Task: estimate the ML-r2SCAN+rVV10 result for glassy As0.04Sb0.21Te0.53S0.22 (remark: a learned potential made the glass).
Answer: tensile modulus 20 GPa

Q: What does ML-HSE06+D3 give for ZrMn2Fe3Se15 (P-4m2)?
A: The formation energy per atom is -0.5 eV/atom.

Q: What does ML-r²SCAN give for CdTe(110) covered by TaGe2?
A: The γ_int is 1.3 J m⁻².

Task: estimate the ML model of a learned potential result for glassy Al0.62Si0.24Ta0.09Ti0.05O1.73.
Answer: dens. 3.3 g/cm3